According to ML-r2SCAN on a learned potential's paths, aluminum diffusion via vacancies in Al₂Na (P6/mmm) (path: the easiest) has a migration energy of 0.51 eV.
At the ML-r2SCAN level, AgIrSr₃ (C2/m) shows a G-modulus of 12.5 GPa.
At the ML-r2SCAN level, the (132) surface of Ce6CuAgS12 (Cmc21) (from the bulk band edges) shows an ionisation energy of 5.09 eV.
According to ML-r2SCAN, the (1-11) surface of NiGa7P8O28 (P1) has an E_surf of 0.58 J/m².
According to ML-r2SCAN, the LaPSi (101̄1) surface (P6₃/mmc) has a workfunction of 3.56 eV.
According to ML-HSE06, a substitutional chlorine impurity at the oxygen site (Cl_O) in Mg₂SiO₄ (Pnma) (remark: further charges may be stable) has a trap level E_t − E_v (0/+) of 5.77 eV.
According to ML-r2SCAN+rVV10, the cubic RuAl(110)/orthorhombic Ca₃GeO(110) interface (remark: this method failed a lab check) has an ideal work of separation (W_sep) of 2.13 J/m².
At the ML-r2SCAN level, Ca₂Y₇Si₁₄AgPt₃₇ (P3̄m1) shows a plasma frequency of 2.67 eV.
At the ML-r2SCAN level, Hg₂Hf₃B₄ (P3̄m1) shows an estimated VBM–CBM gap of 0.00 eV.
According to ML-r2SCAN, the InPd₂Ca₂ (201̄) surface (C2/c) has an E_surf of 0.90 J/m².
At the ML-HSE06 level, Lu₂O₂CN₂ (Fmmm) shows an estimated VBM–CBM gap of 4.75 eV.
According to ML-r2SCAN, Ga at infinite dilution in bcc Mo has a solution energy referenced to the solute's elemental chemical potential of -0.22 eV.